Estimated by a model fitted to DFT

c-indium oxide, Se atom occupying an O lattice site adjacent to a Ge atom occupying an In lattice site (Se_O–Ge_In) / estimated HSE06 (remark: shallow levels aren't counted) / (5+/3+) level relative to the valence band maximum 0.44 eV
corundum (alumina), N interstitial defect adjacent to a Ta atom occupying an Al lattice site (N_i–Ta_Al) / surrogate HSE06 (remark: shallow levels aren't counted) / (0/−) level relative to the valence band maximum 6.45 eV
HZO (No. 7), Y atom occupying a Zr lattice site adjacent to a Ge atom occupying a Zr lattice site (Y_Zr–Ge_Zr), long-range-ordered alloy / ML-estimated HSE06 (remark: shallow levels aren't counted) / (+/0) level relative to the valence band maximum 0.58 eV
4H-silicon carbide, Cu interstitial defect adjacent to a Bi atom occupying a C lattice site (Cu_i–Bi_C) / ML-predicted HSE06 (remark: shallow levels aren't counted) / (2+/0) level relative to the valence band maximum 2.02 eV
HfO2 (Pca21), N on O's site next to S on O's site / surrogate HSE06 (remark: shallow levels aren't counted) / (5+/3+) level's depth below the conduction band minimum 4.77 eV
cubic scandium oxide (No. 206), Cl interstitial defect adjacent to a Be atom occupying a Sc lattice site (Cl_i–Be_Sc) / surrogate HSE06 / binding energy E_b (positive = bound) for (Be_Sc–Cl_i)^{-} from Be_Sc^{-} + Cl_i^{0} 1.13 eV
bromellite (beryllium oxide), Mg atom occupying a Be lattice site adjacent to an As atom occupying an O lattice site (Mg_Be–As_O) / ML-predicted HSE06 / binding energy E_b (positive = bound) for Fermi energy at mid-gap 0.16 eV
silicon (No. 227), Si-vacancy-assisted migration of Si-site Li, diamond-cubic, singly negative / surrogate r2SCAN / migration barrier 1.6 eV